{"formula": "PtW on amorphous ZrO2 with 7 O/nm² between them", "xc": "ML-r²SCAN", "remark": "a learned potential made the glass", "unrelaxed work of separation [J/m²]": 2.67}
{"formula": "Y₃In/amorphous SiO₂ interface", "xc": "ML-r²SCAN", "remark": "a learned potential made the glass", "unrelaxed work of separation [J/m²]": 2.82}
{"formula": "crystalline RuTa/amorphous Al₂O₃ interface", "xc": "ML-r²SCAN", "remark": "a learned potential made the glass", "unrelaxed work of separation [J/m²]": 3.14}
{"formula": "crystalline Hf3TaN4 on amorphous Al2O3", "xc": "ML-r²SCAN", "remark": "a learned potential made the glass", "unrelaxed work of separation [J/m²]": 0.98}
{"formula": "crystalline Ru3Zr on amorphous HfO2 with 4.5 O/nm² between them", "xc": "ML-r²SCAN", "remark": "a learned potential made the glass", "unrelaxed work of separation [J/m²]": 3.55}
{"formula": "PdTi/amorphous Al₂O₃ interface", "xc": "ML-r²SCAN", "remark": "a learned potential made the glass", "unrelaxed work of separation [J/m²]": 2.48}
{"formula": "Mo3Zr on amorphous Al2O3 with 7 O/nm² between them", "xc": "ML-r²SCAN", "remark": "a learned potential made the glass", "unrelaxed work of separation [J/m²]": 2.41}
{"formula": "crystalline Rh/amorphous ZrO₂ interface, with 4.5 interfacial O atoms per nm²", "xc": "ML-r²SCAN", "remark": "a learned potential made the glass", "unrelaxed work of separation [J/m²]": 1.85}
{"formula": "Pd on amorphous HfSiO4 with 2 O/nm² between them", "xc": "ML-r²SCAN", "remark": "a learned potential made the glass", "unrelaxed work of separation [J/m²]": 1.02}
{"formula": "largely disordered SrTa on amorphous HfO2", "xc": "ML-r²SCAN", "remark": "a learned potential made the glass", "unrelaxed work of separation [J/m²]": 3.20}
{"formula": "crystalline V₃Cu/amorphous ZrO₂ interface", "xc": "ML-r²SCAN", "remark": "a learned potential made the glass", "unrelaxed work of separation [J/m²]": 3.76}
{"formula": "Ti₃Sn/amorphous ZrO₂ interface", "xc": "ML-r²SCAN", "remark": "a learned potential made the glass", "unrelaxed work of separation [J/m²]": 3.07}